Calculated results with some random noise added

* α-BeO, O-site vacancy: approximate HSE ε(0/2-) − Ev 8.18 eV
* monoclinic ZrO2 in P21/c, monoclinic, pair made of the H interstitial and La on the Zr site: approximate HSE (remark: the host may rearrange around La_Zr–H_i(+2)) ε(2+/+) − Ev 0.46 eV
* hafnon (HfSiO4), pair made of Ti on the Hf site and N on the O site: approximate HSE acceptor ionization energy (0/-) 2.43 eV
* zinc-blende InP, Al–vacancy pair moving on the In sublattice, charge state -3: approximate HSE 3D migration barrier 2.66 eV